Estimates, from a fitted model

# ML-estimated modulus of elasticity [GPa]; ML-estimated thermal conductivity κ [W m⁻¹ K⁻¹]
manganese iron boride (Mn0.8Fe0.2B) 360 23
dysprosium iridium boride (Dy2IrB) 100 6.1
lanthanum europium niobium oxide (LaEu2NbO7) 170 1.5
Nb0.33Os0.45Cd0.132Tl0.088 230 12
TlSeF5 18 0.53
intermetallic Ta0.54Fe0.37Al0.072Ga0.018 260 11
intermetallic V6NiPt2 240 7.3
thulium iron carbide (Tm2Fe2C3) 180 4.4
Al3BC3 250 15
ScSi0.16B1.84 380 40
yttrium lanthanum iron silicide (YLa0.69Fe1.31Si2) 150 3.4
niobium tin germanide (Nb2SnGe) (P6_3/mmc) 180 16
intermetallic Hf2V3AgW4 210 23
Dy2Ge2Se7 53 1.1
intermetallic Yb6Ga21Co7 (P4/mbm) 130 13
Be3Bi2 71 7.1
strontium aluminum oxide (Sr11Al14O32) 110 3.0
Ti0.8Zr0.2N0.96 440 48
barium iron germanide (BaFeGe) 47 2.2
Er0.6003Sm0.0667Yb0.667Lu0.667Si2O7 190 4.1
Mn0.7Fe0.3 190 11
rubidium neodymium oxide (RbNd3O5) 120 1.7
Nb0.279Mo0.732Co1.4918Ni0.4973 300 19
Eu0.6Mn0.4 30 1.6
Ti0.9W0.1C 480 30
nickel cobalt germanide (Ni2.7Co0.3Ge) 210 12
intermetallic Nb6.1Fe6.9 240 9
cobalt iron boride (Co1.88Fe0.12B) 280 18
Yb2Se2O 80 1.6
intermetallic Y3Sn2 110 2.0
Ti0.54Ta0.38V0.08N0.05C0.95 500 20
InMn4H20N 44 2.2